Q: What does ML-r²SCAN+rVV10 give for Se12H22Ni5O14 [Fd-3m, no. 227]?
A: The electron band mass is 4 m0.

Q: What does ML-DFT-r2SCAN give for the (110) surface plane of KNaBiCl5 [C2/c, no. 15]?
A: The ionization potential is 7.0 eV.

Q: What does ML-r²SCAN+rVV10 give for a neutral Ba monovacancy in Ba2HfSe4 [P42/ncm, no. 138] (barium-rich environment)?
A: The E_f is 6.6 eV.

Q: What does ML-r²SCAN+rVV10 give for BaMg2P2(0001) with a RbO(011) overlayer, fit 2 (remark: this method failed a lab check)?
A: The work of separation is 0.4 J m-2.

Task: estimate the ML-r²SCANh result for La2TeO6 [P31c, no. 159].
Answer: E_form -2.7 eV per atom

Task: estimate the ML-DFT-r2SCAN result for Li2Eu2MgAu2 [Amm2, no. 38].
Answer: E_form -0.5 eV per atom

Q: What does ML-r²SCAN+rVV10 give for InS(010) with a Ti(10-10) overlayer, fit 4 (remark: this method failed a lab check)?
A: The work of separation is 3.5 J m-2.

Q: What does ML-DFT-HSE06 give for NiPtS2Br2 [R-3m]?
A: The estimated energy gap is 1.9 eV.

Q: What does ML-r²SCAN with HSE06 band edges give for O-site F in Ca2LaNbO6 [Pc, no. 7] (remark: further charges may be stable)?
A: The donor level (+1/0) above E_v is 4.3 eV.

Q: What does ML-r²SCAN+rVV10 give for amorphous As66Sn34 oxide (remark: a learned potential made the glass)?
A: The modulus of elasticity is 62 GPa.

Q: What does ML-DFT-r2SCAN give for TiTaBi2 [P4bm, no. 100]?
A: The E_form is -0.1 eV per atom.

Task: estimate the ML-DFT-r2SCAN result for amorphous In51Ga42K7 oxide (remark: a learned potential made the glass).
Answer: zero-frequency dielectric constant 14